{"formula": "monoclinic CrSr₈Si₂O₁₄", "sg": "C2", "xc": "ML-r2SCAN and HSE06", "maximum polar LO phonon wavenumber [cm⁻¹]": 982}
{"formula": "C6H7ClO4S", "sg": "P212121", "xc": "ML-r²SCAN", "maximum polar LO phonon wavenumber [cm⁻¹]": 3347}
{"formula": "rhombohedral lanthanum bismuth telluride LaBiTe₃", "sg": "R3m", "xc": "ML-r2SCAN+rVV10 and r2SCAN", "maximum polar LO phonon wavenumber [cm⁻¹]": 162}
{"formula": "monoclinic K₃LuP₂O₈", "sg": "P2/m", "xc": "ML-r²SCAN", "maximum polar LO phonon wavenumber [cm⁻¹]": 1176}
{"formula": "tetragonal barium lanthanum selenide BaLa₂Se₄", "sg": "I-42d", "xc": "ML-r2SCAN and r2SCAN+rVV10", "maximum polar LO phonon wavenumber [cm⁻¹]": 202}
{"formula": "monoclinic UNaO₃Cl", "sg": "P2₁/m", "xc": "ML-r²SCAN", "maximum polar LO phonon wavenumber [cm⁻¹]": 905}
{"formula": "monoclinic Ag₂Cu₄Te₃Se₃O₆", "sg": "P2₁", "xc": "ML-r2SCAN and r2SCAN+rVV10", "maximum polar LO phonon wavenumber [cm⁻¹]": 678}
{"formula": "orthorhombic actinium lanthanum sulfide AcLaS₃", "sg": "Cmcm", "xc": "ML-r2SCAN and PBEsol+U", "maximum polar LO phonon wavenumber [cm⁻¹]": 326}
{"formula": "monoclinic Al₂Si₂Se₇", "sg": "C2", "xc": "ML-r²SCAN", "maximum polar LO phonon wavenumber [cm⁻¹]": 491}
{"formula": "monoclinic tin bismuth fluoride SnBi₂F₈", "sg": "C2/m", "xc": "ML-r2SCAN and r2SCAN+rVV10", "maximum polar LO phonon wavenumber [cm⁻¹]": 447}
{"formula": "monoclinic MoLaO₄F", "sg": "P2₁/c", "xc": "ML-r²SCAN", "maximum polar LO phonon wavenumber [cm⁻¹]": 967}
{"formula": "monoclinic In₂ScNa₂P₄Se₁₇", "sg": "C2", "xc": "ML-r2SCAN and HSE06", "maximum polar LO phonon wavenumber [cm⁻¹]": 465}